Machine-learning estimates, not calculations

At the ML-r2SCAN+rVV10 level, BaMg$_{2}$Sb$_{2}$(0001) grown on Na$_{2}$HgO$_{2}$(110) shows a W$_{sep}$ of 0.92 J m⁻². According to ML-r2SCAN+rVV10, holmium arsenide (100) grown on NaInSe$_{2}$(10$\bar{1}$4) (remark: this method failed a lab check: work of separation) has a W$_{sep}$ of 1.05 J m⁻². According to ML-r2SCAN+rVV10, iridium oxide (100) grown on magnesium silicide (111) (remark: this method failed a lab check: work of separation) has a W$_{sep}$ of 2.31 J m⁻². At the ML-r2SCAN+rVV10 level, iridium trifluoride (0001) grown on nickel bromide (0001) shows a W$_{sep}$ of 0.27 J m⁻². According to ML-r2SCAN+rVV10, iron monosilicide (100) grown on gold(I) bromide (001) has a W$_{sep}$ of 0.95 J m⁻². According to ML-r2SCAN+rVV10, P63/mmc Pt2Si3(0001) on P4/mbm YB4(100) has a W$_{sep}$ of 2.95 J m⁻². At the ML-r2SCAN+rVV10 level, Zr(0001) on TiAl-ended Ti3AlN(111) (antiperovskite structure) (remark: this method has passed no lab check, and failed one on pairs that react) shows a W$_{sep}$ of 3.86 J m⁻². At the ML-r2SCAN+rVV10 level, nickel monoaluminide (110) grown on CoPt(100) shows a W$_{sep}$ of 3.47 J m⁻².